Estimated by a model fitted to DFT

* SiC (F-43m), vacancy-mediated Ta_C (V_C partner) with charge +2, 3C: ML-estimated r2SCAN migration energy 6.39 eV
* alpha-quartz SiO2, nearest-neighbour pair of one O atom in an interstitial position and a single P atom replacing O: ML-HSE06 binding energy for all-neutral constituents 4.23 eV
* fluorite CaF2, nearest-neighbour pair of an interstitial K atom and the Y_Ca substitutional defect: ML-HSE06 (remark: shallow levels aren't counted) +2/0 level below the conduction band minimum 1.35 eV
* corundum (Al2O3), Ta_Al substitutional defect and Sn occupying one Al site on neighbouring sites: estimated HSE06 (remark: shallow levels aren't counted) -2/-3 charge-state transition energy above the VBM 7.7 eV
* InGaZnO4 (P2/m), As on the O site paired with Hf in place of one In atom, an ordered alloy: ML-estimated HSE06 fixed-charge binding energy for As_O(0) + Hf_In(+1) → As_O–Hf_In(+1) 0.06 eV
* wurtzite AlN, Hf on the Al sublattice adjacent to P occupying one N site: estimated HSE06 (remark: shallow levels aren't counted) +2/+1 thermodynamic level (from VBM) 0.41 eV
* β-Ga2O3, C_Ga-Zr_Ga complex: estimated HSE06 (remark: shallow levels aren't counted) E(+3/+2) − E_VBM 0.1 eV
* HfO2 (P21/c), vacancy-mediated nitrogen diffusion, monoclinic, on O's site, paired with a vacancy of O, charge +1: ML-predicted r2SCAN kinetic barrier to long-range diffusion 2.26 eV